# Estimates from a network trained on simulations for materials that may not exist

Task: estimate the ML model of a learned potential result for non-crystalline LaSiScOx (La:Si:Sc = 49:29:22).
Answer: mass density 4.87 g/cm3